crystal	space group	case	functional	remark	result
TiGa3/Si(111) interface	-	-	ML-r2SCAN with HSE06 band edges	this method failed a lab check	electron barrier 0.45 eV
aluminum in palladium at 850 K	-	-	ML-r2SCAN meta-GGA	-	free energy of segregation to grain boundaries -0.16 eV
Ni49Ba40P11 amorphous alloy	-	-	ML-r2SCAN meta-GGA	a learned potential made the glass	formation energy -0.30 eV/atom
V4Nb3PaHfSi3O28	R3, #146	-	ML-r2SCAN meta-GGA	-	electron effective mass 6.5 m_e
ZnSr2As2	Ibam, #72	(130) surface	ML-r2SCAN meta-GGA	-	ionization potential 3.03 eV
RuMnCr2N	Amm2, #38	-	ML-r2SCAN meta-GGA	-	bulk modulus 161 GPa
gallium in copper at 500 K	-	-	ML-r2SCAN meta-GGA	-	free energy of segregation to grain boundaries -0.23 eV
ScLi2Sb	Fm-3m, #225	(210) surface	an ML model of the study of adsorption in HSE06+D4 (starting from r2SCAN's structures)	-	adsorption energy of N by HSE06+D4 -2.29 eV
CSb7	Fmmm, #69	(111) surface	ML-r2SCAN meta-GGA	-	work function 4.27 eV
amorphous 51ZrO2·29SiO2·20SrO	-	-	ML-r2SCAN+rVV10	a learned potential made the glass	density 4.34 g/cm³
amorphous 85.7SiO2·5.8Y2O3·8.5MgO	-	-	ML-HSE06 hybrid DFT	a learned potential made the glass	predicted gap with tail states 5.89 eV
orthorhombic Ag2GeO3(001)/cubic Mg2Sn(110) junction, fit 4	-	-	ML-r2SCAN+rVV10	this method failed a lab check	work of separation 2.50 J/m²
amorphous Y0.7Be0.3O1.5 on 4H-SiC	-	-	ML-r2SCAN with hybrid band edges	a learned potential made the glass; this method failed a lab check	electron barrier 0.54 eV
UAg2Sr2Te5	C2/m, #12	-	ML-r2SCAN+rVV10	-	electron effective mass 4.8 m_e
La2RhScO6	C2/m	-	ML-r2SCAN+U	-	hole mass 3.07 m_e
AlTi6Zr2Ge4N3	P6_3/mmc, #194	Ge/Ti site exchange, charge: 0	ML-r2SCAN meta-GGA	-	energy to exchange two nearby atoms 3.63 eV